These calculated values have been blurred a little, so none is exact

Task: estimate the approximate HSE06 result for As on the N site next to Zn substituting for Ga in wurtzite GaN (remark: As_N–Zn_Ga can rearrange into a lower defect).
Answer: energy released by the reaction As_N(+1) + Zn_Ga(0) → As_N–Zn_Ga(+1) 0.79 eV